Surrogate-model predictions

R-3m NaRhO2(10-14) on R-3m RbLaS2(0001); ML-estimated r2SCAN+rVV10; work of separation 0.23 J/m²
fcc Pb (110) on a tetragonal Pr2O2Te (101) substrate; ML-estimated r2SCAN+rVV10 (remark: this method failed a lab check: work of separation); work of separation 0.55 J/m²
cubic Ir (110) on a tetragonal HfO2 (001) substrate; ML-estimated r2SCAN+rVV10 (remark: this method failed a lab check: work of separation); work of separation 1.74 J/m²
orthorhombic ScGe2 (021) on a tetragonal Cs2HgO2 (110) substrate; ML-estimated r2SCAN+rVV10 (remark: this method failed a lab check: work of separation); work of separation 0.68 J/m²
cubic ZrRu (111) on a hcp Er (0001) substrate; ML-estimated r2SCAN+rVV10; work of separation 3.83 J/m²
cubic TiW (111) [bcc (111)] on a monoclinic ZrTe3 (001) substrate; ML-estimated r2SCAN+rVV10; work of separation 2.7 J/m²
cubic BaSe (100) on a tetragonal CaO2 (001) substrate; ML-estimated r2SCAN+rVV10; work of separation 0.6 J/m²
bcc Na (110) on a tetragonal Nb3Si (100) substrate; ML-estimated r2SCAN+rVV10; work of separation 1.19 J/m²
Pnma NiSi(011) on R-3m YOF(0001); ML-estimated r2SCAN+rVV10 (remark: this method failed a lab check: work of separation); work of separation 0.57 J/m²
monoclinic Ta6S (10-1) on a trigonal BaSb2O6 (10-11) substrate; ML-estimated r2SCAN+rVV10 (remark: this method failed a lab check: work of separation); work of separation 3.66 J/m²
R-3m RbTmS2(10-14) on Pnnm PtO2(010); ML-estimated r2SCAN+rVV10; work of separation 1.55 J/m²
hexagonal Ti2GaC (0001) on a hexagonal Pm (0001) substrate; ML-estimated r2SCAN+rVV10; work of separation 3.11 J/m²
monoclinic As2Te3 (001) on a rhombohedral SbI3 (01-12) substrate; ML-estimated r2SCAN+rVV10; work of separation 0.23 J/m²
Ti (0001)/LiTaO3 (11−20); ML-estimated r2SCAN+rVV10 (remark: this method failed a lab check: a work of adhesion's change between two substrates); work of separation 3.06 J/m²
cubic LuRh2 (110) on a rock-salt KF (100) substrate; ML-estimated r2SCAN+rVV10 (remark: this method failed a lab check: work of separation); work of separation 0.8 J/m²
hexagonal La (0001) on a rhombohedral NaYS2 (0001) substrate; ML-estimated r2SCAN+rVV10 (remark: this method failed a lab check: work of separation); work of separation 0.68 J/m²
tetragonal PdHg (110) on a trigonal Sm2O2S (0001) substrate; ML-estimated r2SCAN+rVV10 (remark: this method failed a lab check: work of separation); work of separation 0.73 J/m²
cubic KCl (110) on an orthorhombic Bi2S3 (100) substrate; ML-estimated r2SCAN+rVV10; work of separation 0.26 J/m²
hexagonal Pd2Si (11-21) on a monoclinic SrGa4O7 (100) substrate; ML-estimated r2SCAN+rVV10 (remark: this method failed a lab check: work of separation); work of separation 1.88 J/m²
cubic NiAl (110) on a rhombohedral RbHoS2 (0001) substrate; ML-estimated r2SCAN+rVV10 (remark: this method failed a lab check: work of separation); work of separation 0.28 J/m²
tetragonal CoPt (100) on a tetragonal Pd4S (100) substrate; ML-estimated r2SCAN+rVV10; work of separation 3.47 J/m²
P-6m2 ZrTe(11-20) on P-6m2 WN(0001); ML-estimated r2SCAN+rVV10; work of separation 3.33 J/m²
cubic DyH2 (110) on a cubic Ca (111) substrate; ML-estimated r2SCAN+rVV10; work of separation 1.04 J/m²
Mn5Si3-type Y5Si3 (0001) on a fcc Al (111) substrate; ML-estimated r2SCAN+rVV10; work of separation 1.98 J/m²